# Learned estimates of DFT results for real and hypothetical materials (not calculations)

When a neutral missing O atom (v_O) in SbTiNbO6 (P1) (in the oxygen-rich limit) is calculated with ML-r2SCAN+U, the formation energy is 4.5 eV.
When a neutral missing Pd atom (v_Pd) in Pd17La3Y4 (Cm) (in the palladium-rich limit) is calculated with ML-r²SCAN, the formation energy is 0.8 eV.
We ran ML-r²SCAN on a neutral missing Ti atom (v_Ti) in MoTaTi4 (P1) (in the titanium-rich limit) and found that its formation energy is 2.2 eV.
When a neutral O vacancy in Y3MgMnCu3O12 (P21) (O-rich) is calculated with ML-r²SCAN, the formation energy is 1.1 eV.
We ran ML-r²SCAN on a neutral missing O atom (v_O) in GaLa4SbO (Cmcm) (in the oxygen-rich limit) and found that its formation energy is 6.3 eV.
We ran ML-r2SCAN+rVV10 on a neutral missing Tl atom (v_Tl) in TlLiBr4 (I4mm) (in the thallium-rich limit) and found that its formation energy is 3.3 eV.
When a neutral missing O atom (v_O) in Sn6O7 (C2/m) (in the oxygen-rich limit) is calculated with ML-r²SCAN, the formation energy is 3.8 eV.
When a neutral missing Si atom (v_Si) in BeBa2SiC6 (P-3m1) (in the silicon-rich limit) is calculated with ML-r²SCAN, the formation energy is 2.4 eV.